formula, symmetry, system, theory, remark, result
Al2 Ga1, Fm-3m, (100) face, ML-GGA-PBEsol, -, work function φ 4.33 eV
"NbIr(100)/Bi2O2Te(101), fit 3", -, -, ML-r2SCAN+rVV10 with HSE06 band edges, this method failed a lab check, Ec − EF at the interface -0.61 eV